Approximate values from a learned model

crystal, space group, system, theory, surface energy [J/m²]
Sr2LaCu8Au2, P-6m2, (10-10) surface, ML-r2SCAN meta-GGA, 1.0